# Machine-learning estimates (not simulated directly)

## CuPtIrS4 (Imma), (112) surface, from the bulk band edges
ML-hybrid DFT (HSE06) results
VBM depth below vacuum: 5.97 eV

## strontium cobalt nitride Sr3CoN3 (P63/m, no. 176), (10-10) face, from the bulk band edges
ML-DFT (r2SCAN) results
VBM depth below vacuum: 2.64 eV

## BeB2H6(021) surface (Ibam, no. 72), from the bulk band edges
ML-hybrid DFT (HSE06) results
VBM depth below vacuum: 8.30 eV

## Ca2HfO4 (Pbam), (111) surface, from the bulk band edges
ML-r2SCAN+rVV10 results
VBM depth below vacuum: 5.26 eV

## Y7SbI24(2-1-13) surface (R3, no. 146), from the bulk band edges
ML-hybrid DFT (HSE06) results
VBM depth below vacuum: 6.86 eV

## sodium uranium chromium sulfide Na2UCr2S10 (C2/m, no. 12), (001) face, from the bulk band edges
ML-DFT (r2SCAN) results
VBM depth below vacuum: 4.57 eV

## strontium manganese hafnium sulfide Sr2MnHfS5 (P-3, no. 147), (10-11) face, from the bulk band edges
ML-DFT (r2SCAN) results
VBM depth below vacuum: 5.12 eV

## sodium zinc aluminum telluride NaZn2AlTe4 (I-42m, no. 121), (101) face, from the bulk band edges
ML-r2SCAN+rVV10 results
VBM depth below vacuum: 5.18 eV